# Estimates from a network trained on simulations for possibly hypothetical materials (not first-principles results)

At the ML-r²SCAN level, zinc fluosilicate (P-1) shows a predicted volume deformation potential of the minimum direct band gap of -2.31 eV.
At the ML-r2SCAN shifted to the HSE06 gap level, dipotassium dimolybdate (Ama2) shows a RI at 589 nm (along c) of 1.93.